Estimated by a model fitted to DFT

[surrogate HSE06] 4H-SiC, complex of Fe substituting for Si and Mg substituting for Si at nearest-neighbour separation: energy released by the reaction Fe_Si(+1) + Mg_Si(0) → Fe_Si–Mg_Si(+1) = 0.64 eV
[ML-predicted HSE06] monoclinic ZrO2, nearest-neighbor pair of a chlorine atom at an interstitial site and boron on the zirconium site (remark: shallow levels aren't counted): transition level above valence band (+3/+2) = 0.49 eV
[ML-predicted HSE06] diamond cubic Si, nearest-neighbour pair of the I-on-Si substitution and one Cl atom in an interstitial position: pair binding energy for a Fermi level at mid-gap = 0.7 eV
[ML-estimated HSE06] zinc-blende GaSb (space group F-43m), Ag on Ga's site next to Ti on Ga's site: binding energy (positive if they attract) (Ag_Ga(-2) + Ti_Ga(+1) → Ag_Ga–Ti_Ga(-1)) = 0.47 eV